Estimates, from a fitted model

For each compound: ML-estimated Debye temperature [K]; ML-estimated highest phonon frequency [cm^-1]; ML-estimated tensile modulus [GPa]; ML-estimated compression modulus [gigapascals]; ML-estimated enthalpy of formation ΔH_f [eV/atom]
Zr0.3Hf0.7O2 (P42/nmc) | 442 730 229 185 -3.83
Bi2Sb3Se9 | 166 230 37.1 33.4 -0.23
CaBi2Co2 | 175 240 64 57 -0.22
Ag7Te3 | 160 160 42.0 62 -0.11
BaP2Pd2 | 263 320 99 66 -0.87
BaSnTe2S2O2 (P3221) | 196 570 40.8 30.2 -1.21
Cu2HgInZn2 | 252 230 102 89 -0.08
Pd4Sc | 305 220 169 169 -0.66
CaGa13 | 264 240 72 61 -0.16
LaCrO2.9N0.1 (Pnma) | 521 750 242 187 -3.12
HfAl0.8Zn2.2 | 348 290 170 107 -0.39
AlErPt | 231 300 106 125 -1.17
CaGe2Mg3 | 437 270 99 53 -0.50
MgSr | 230 190 28.1 20.3 -0.07
PReS | 470 520 304 177 -0.55
Co5Ge2 | 385 290 182 187 -0.15
YNi6Ge6 | 415 320 194 147 -0.45
TaH8N2F7 | 302 2600 29.5 20.8 -1.71
Al12Co5Ge8Hf2Zr3 | 425 400 201 122 -0.57
Cd2Si0.29Sn0.71 (Fm-3m) | 184 180 54 50 0.00
AuCu3Tm | 259 260 126 125 -0.39
Ru0.25Os0.75B1.97 | 563 810 411 334 -0.26
CsIn2Se2 (No. 139) | 152 190 29.4 22.4 -0.85
Pb0.59Sn0.41Te | 181 37 62 40.8 -0.34
PdBi0.5Pb1.5 | 157 150 61 72 -0.27
BRh2 | 371 520 200 248 -0.26
DyNi2Si | 344 350 158 124 -0.72
InS3Si | 248 610 48.2 36.0 -0.77
AlCo5Ge | 404 360 197 175 -0.23
CuMn2O2P2Sr2 | 314 490 127 75 -1.62
HoCaAl (P-62m) | 263 240 65 43.8 -0.31